Surrogate-model predictions (not calculations)

ML-DFT-r2SCAN gives amorphous SiO2/HfO2 with an oxide layer of 75% Ce and 25% Ti (remark: a learned potential made the glass; this method failed a lab check; the HfO2 is largely crystalline) a ΔVt of -0.449 V. ML-DFT-r2SCAN predicts that an amorphous SiO2–HfO2 dielectric stack incorporating a layer of Ba–Cs–O with cation fractions of 75% Ba and 25% Cs (remark: a learned potential made the glass; this method failed a lab check; the HfO2 is largely crystalline) has a ΔVt of -1.566 V. ML-DFT-r2SCAN gives an amorphous SiO2–HfO2 dielectric stack incorporating a layer of V–Sr–O with cation fractions of 75% V and 25% Sr (remark: a learned potential made the glass; this method failed a lab check; the HfO2 is largely crystalline) a ΔVt of -0.470 V. ML-DFT-r2SCAN gives amorphous SiO2/HfO2 with an oxide layer of 75% Nd and 25% La (remark: a learned potential made the glass; this method failed a lab check; the HfO2 is largely crystalline) a ΔVt of -0.597 V. ML-DFT-r2SCAN predicts that amorphous SiO2/HfO2 with an oxide layer of 75% Sr and 25% Tl (remark: a learned potential made the glass; this method failed a lab check; the HfO2 is largely crystalline) has a ΔVt of -1.190 V. ML-DFT-r2SCAN predicts that the a-SiO2/a-HfO2 heterostructure with a ternary oxide interlayer of 50 cation% Pm and 50 cation% Sn at a cation sheet density of 3.6×10¹⁴ cm⁻² (remark: a learned potential made the glass; this method failed a lab check; the HfO2 is largely crystalline) has a ΔVt of -0.291 V. ML-DFT-r2SCAN gives amorphous SiO2/HfO2 with an oxide layer of 75% Zr and 25% Th (remark: a learned potential made the glass; this method failed a lab check; the HfO2 is largely crystalline) a ΔVt of -0.177 V. ML-DFT-r2SCAN predicts that amorphous SiO2/HfO2 with an oxide layer of 50% La and 50% Zr, at 10.9×10¹⁴ cations/cm² (remark: a learned potential made the glass; this method failed a lab check; the HfO2 is largely crystalline) has a ΔVt of -0.400 V. ML-DFT-r2SCAN predicts that an amorphous SiO2–HfO2 dielectric stack incorporating a layer of Li–Bi–O with cation fractions of 50% Li and 50% Bi (remark: a learned potential made the glass; this method failed a lab check; the HfO2 is largely crystalline) has a ΔVt of -0.945 V. ML-DFT-r2SCAN gives amorphous SiO2/HfO2 with an oxide layer of B, at 10.9×10¹⁴ cations/cm² (remark: a learned potential made the glass; this method failed a lab check; the HfO2 is largely crystalline) a ΔVt of -0.140 V. ML-DFT-r2SCAN gives an amorphous SiO2–HfO2 dielectric stack incorporating a layer of W–Ca–O with cation fractions of 75% W and 25% Ca (remark: a learned potential made the glass; this method failed a lab check; the HfO2 is largely crystalline) a ΔVt of -0.373 V. ML-DFT-r2SCAN predicts that a-SiO2/TeO_x/a-HfO2 (10.9×10¹⁴ Te atoms/cm² in the interlayer) (remark: a learned potential made the glass; this method failed a lab check; the HfO2 is largely crystalline) has a ΔVt of -0.913 V. ML-DFT-r2SCAN gives an amorphous SiO2–HfO2 dielectric stack incorporating a layer of Sr–Y–O with cation fractions of 50% Sr and 50% Y (remark: a learned potential made the glass; this method failed a lab check; the HfO2 is largely crystalline) a ΔVt of -0.839 V. ML-DFT-r2SCAN gives amorphous SiO2/HfO2 with an oxide layer of 75% Ga and 25% Zr (remark: a learned potential made the glass; this method failed a lab check; the HfO2 is largely crystalline) a ΔVt of 0.078 V. ML-DFT-r2SCAN predicts that an amorphous SiO2–HfO2 dielectric stack incorporating a layer of V–Ba–O with cation fractions of 75% V and 25% Ba (remark: a learned potential made the glass; this method failed a lab check; the HfO2 is largely crystalline) has a ΔVt of -0.594 V. ML-DFT-r2SCAN gives an amorphous SiO2–HfO2 dielectric stack incorporating a layer of Pb–Ti–O with cation fractions of 50% Pb and 50% Ti (remark: a learned potential made the glass; this method failed a lab check; the HfO2 is largely crystalline) a ΔVt of -0.487 V. ML-DFT-r2SCAN gives an amorphous SiO2–HfO2 dielectric stack incorporating a layer of Al–Li–O with cation fractions of 75% Al and 25% Li (remark: a learned potential made the glass; this method failed a lab check; the HfO2 is largely crystalline) a ΔVt of -0.293 V. ML-DFT-r2SCAN gives the a-SiO2/a-HfO2 heterostructure with a ternary oxide interlayer of 50 cation% Lu and 50 cation% Ce at a cation sheet density of 10.9×10¹⁴ cm⁻² (remark: a learned potential made the glass; this method failed a lab check; the HfO2 is largely crystalline) a ΔVt of -0.371 V. ML-DFT-r2SCAN gives amorphous SiO2/HfO2 with an oxide layer of 75% Nd and 25% Al (remark: a learned potential made the glass; this method failed a lab check; the HfO2 is largely crystalline) a ΔVt of -0.455 V. ML-DFT-r2SCAN gives an amorphous SiO2–HfO2 dielectric stack incorporating a layer of Sm–Sc–O with cation fractions of 75% Sm and 25% Sc (remark: a learned potential made the glass; this method failed a lab check; the HfO2 is largely crystalline) a ΔVt of -0.424 V. ML-DFT-r2SCAN predicts that the a-SiO2/a-HfO2 heterostructure with a ternary oxide interlayer of 50 cation% Ta and 50 cation% Tm at a cation sheet density of 3.6×10¹⁴ cm⁻² (remark: a learned potential made the glass; this method failed a lab check; the HfO2 is largely crystalline) has a ΔVt of -0.083 V. ML-DFT-r2SCAN gives an amorphous SiO2–HfO2 dielectric stack incorporating a layer of Al–Nd–O with cation fractions of 50% Al and 50% Nd (remark: a learned potential made the glass; this method failed a lab check; the HfO2 is largely crystalline) a ΔVt of -0.307 V. ML-DFT-r2SCAN predicts that amorphous SiO2/HfO2 with an oxide layer of 75% Yb and 25% Ga (remark: a learned potential made the glass; this method failed a lab check; the HfO2 is largely crystalline) has a ΔVt of -0.182 V. ML-DFT-r2SCAN predicts that amorphous SiO2/HfO2 with an oxide layer of 75% Ti and 25% Y (remark: a learned potential made the glass; this method failed a lab check; the HfO2 is largely crystalline) has a ΔVt of -0.119 V.